Every entry in this file is a machine-learned estimate of what the listed functional would return, not a calculated or measured result. Some random noise has been added.

For the energy of segregation (dopant at the optimal interface site minus dopant in the semiconductor) of an interface between Na and Si(001) containing the Te-on-Si substitution (remark: an idealized interface), ML-estimated r2SCAN yields -3.6 eV.
ML-estimated r2SCAN predicts the segregation energy (energy change on moving the dopant from inside the semiconductor to its most stable interface site) for amorphous Ta0.7La0.3O2.2 on Si(001) with Mg substituting for Si at the interface (remark: an idealized interface; a learned potential made the glass) to be -1.5 eV.
Entry for Sb on Ge(001) with interstitial Sc at the interface (remark: an idealized interface): ML-estimated r2SCAN minimum segregation energy (interface minus semiconductor interior, at the most favourable site) = about -2.76 eV.
The ML-estimated r2SCAN number for the best-site segregation energy (interface minus semiconductor interior) of substitutional Ga at the junction of Ni2B and Si(111) (remark: an idealized interface) is -0.4 eV.
Based on ML-estimated r2SCAN, the segregation energy per atom (most stable interface position minus a position inside the semiconductor) for substitutional Be at the boundary between Si(001) and a film of V3Ge (remark: an idealized interface) is estimated at -2.1 eV.
Going by ML-estimated r2SCAN, the segregation energy (energy change on moving the dopant from inside the semiconductor to its most stable interface site) for Li at an interstitial site where amorphous Y2O3 meets Si(001) (remark: an idealized interface; a learned potential made the glass) should be -1.8 eV.
Our ML-estimated r2SCAN estimate of the segregation energy (dopant energy at the best interface site minus that inside the semiconductor) for the Na interstitial at the boundary between Si(001) and a film of TiRh3 (remark: an idealized interface) is -2.57 eV.
For a system consisting of interstitial Cu at the plane of contact between V and Ge(001) (remark: an idealized interface), the ML-estimated r2SCAN segregation energy (energy change on moving the dopant from inside the semiconductor to its most stable interface site) is -1.3 eV.
The best-site segregation energy that ML-estimated r2SCAN assigns to substitutional C on the Si site sitting between the ZrGe film and the Si(111) surface (remark: an idealized interface) is about -1.66 eV.
[ML-estimated r2SCAN] The solute segregation energy (energy with the dopant at its preferred interface site less that with it in the semiconductor) for a single Zr interstitial in the interfacial region of YB2/Si(111) (remark: an idealized interface) is about -0.99 eV.
According to ML-estimated r2SCAN, the dopant segregation energy (best interface site relative to the semiconductor interior, negative if the interface is preferred) for substitutional Bi at an interface site in the ScPd3 (relaxed from COD 1523568)/Si(001) stack (remark: an idealized interface) equals -1.2 eV.
The ML-estimated r2SCAN number for the segregation energy (final minus initial energy as the dopant leaves the semiconductor interior for the best interface site) of interstitial Cl placed at the YGe-on-Ge(001) interface (remark: an idealized interface) is -2.94 eV.
